ML estimates for known or invented materials (not simulated directly)

Task: estimate the ML-r2SCAN meta-GGA result for WBi2Cu2S6 (C2/m).
Answer: predicted band gap 0.0 eV